Machine-learning estimates, not calculations

tetragonal MoO2(101) on hexagonal MgMoN2(0001) by estimated r2SCAN+rVV10 (remark: this method failed a lab check: work of separation) → work of separation 2.84 J/m²
Fd-3m HfW2(111) on P63/mmc Ti2InN(0001) by estimated r2SCAN+rVV10 → work of separation 6.03 J/m²
monoclinic ZrTe3(10-1) on cubic YMg(100) by estimated r2SCAN+rVV10 → work of separation 3.09 J/m²
cubic ZrW2(110) on orthorhombic LaGaO3(001) by estimated r2SCAN+rVV10 (remark: this method failed a lab check: work of separation) → work of separation 3.11 J/m²